Machine-learning estimates, not calculations

Compound  Method  Remark  Result
Au(110) grown on AgAlSe2(101)  surrogate r2SCAN+rVV10  this method failed a lab check: work of separation  work of interfacial separation 1.14 J/m^2
LaCu2(0001) grown on TiIr3(110)  surrogate r2SCAN+rVV10  -  work of interfacial separation 4.28 J/m^2
NdPdBi(110) grown on AlAs(110)  surrogate r2SCAN+rVV10  -  work of interfacial separation 1.14 J/m^2
Zr(0001) grown on PrH2(110)  surrogate r2SCAN+rVV10  -  work of interfacial separation 2.06 J/m^2
TaN(10-11) (P-6m2) grown on HfB2(0001)  surrogate r2SCAN+rVV10  -  work of interfacial separation 5.03 J/m^2
RuAl(111) grown on Nb3Ge(111)  surrogate r2SCAN+rVV10  -  work of interfacial separation 6.26 J/m^2
C2/m Ga4GeO8(001) on P63/mmc AgAlO2(10-10)  surrogate r2SCAN+rVV10  -  work of interfacial separation 1.09 J/m^2
Ti3B4(001) grown on PtIn2(111)  surrogate r2SCAN+rVV10  -  work of interfacial separation 2.19 J/m^2
Al3Sc(111)/YB-ended YB2(11−21) (aluminium diboride structure)  surrogate r2SCAN+rVV10  this method has passed no lab check, and failed one on pairs that react  work of separation (WoS) 2.52 J/m^2
Zr2Si(001) grown on ZrRu(100)  surrogate r2SCAN+rVV10  -  work of interfacial separation 5.53 J/m^2
Immm V3B4(001) on Fm-3m Fe3Al(111)  surrogate r2SCAN+rVV10  -  work of interfacial separation 5.41 J/m^2
Im-3m Cr(100) on I4/mmm Ca4As2O(103)  surrogate r2SCAN+rVV10  this method failed a lab check: work of separation  work of interfacial separation 1.49 J/m^2
Mo3Te4(10-11) grown on Mo2C(111)  surrogate r2SCAN+rVV10  -  work of interfacial separation 2.32 J/m^2
InP(111)A grown on hexagonal MoS2(0001)  surrogate r2SCAN+rVV10  -  work of interfacial separation 0.32 J/m^2
ZrTe3(001) grown on ScF3(110)  surrogate r2SCAN+rVV10  this method failed a lab check: work of separation  work of interfacial separation 0.26 J/m^2
B13C2(01-12) grown on LaMg(110)  surrogate r2SCAN+rVV10  -  work of interfacial separation 3.55 J/m^2